Output of a DFT surrogate

We ran ML-r2SCAN on BiBaLiS3 (Pnma) and found that its m_h* is 1.22 m_0.
When Li10N3Br (P-6m2) is calculated with ML-r2SCAN, the m_h* is 2.41 m_0.
When Ta3Sb3O13 (P3m1) is calculated with ML-r2SCAN+U, the m_h* is 4.7 m_0.
When BiMnTbSrO6 (Fddd) is calculated with ML-r2SCAN+rVV10, without spin-orbit coupling, averaged at 300 K, over all directions, the ⟨m_h*⟩ is 1.40 m_0.
We ran ML-r2SCAN+rVV10 on C21H15FO2 (P21) and found that its m_h* is 9.4 m_0.
When AgYBr2F2 (P-3) is calculated with ML-r2SCAN+rVV10, the m_h* is 2.88 m_0.
When S15H14BrN (Cc) is calculated with ML-r2SCAN+rVV10, the m_h* is 10.3 m_0.
We ran ML-r2SCAN+rVV10 on AuMnDyTe3 (P21/m) and found that its m_h* is 0.53 m_0.
When Bi2ScK3O6 (C2/m) is calculated with ML-r2SCAN+rVV10, the m_h* is 1.48 m_0.
We ran ML-r2SCAN+rVV10 on InMgRbAs2 (C2/m) and found that its m_h* is 0.90 m_0.
We ran ML-r2SCAN+rVV10 on SrSe2F10 (C2/c) and found that its m_h* is 5.5 m_0.
We ran ML-r2SCAN+rVV10 on MoW18S35 (P3m1) and found that its m_h* is 1.02 m_0.
We ran ML-r2SCAN+rVV10 on K2CCl2 (P-1) and found that its m_h* is 9.4 m_0.
We ran ML-r2SCAN+U+rVV10 on ZrCo2I8 (C2/m) and found that its m_h* is 2.04 m_0.
When Ge11Li16Cl4 (P21) is calculated with ML-r2SCAN+rVV10, the m_h* is 0.60 m_0.
We ran ML-r2SCAN on USr2LiO6 (P21/c) and found that its m_h* is 3.5 m_0.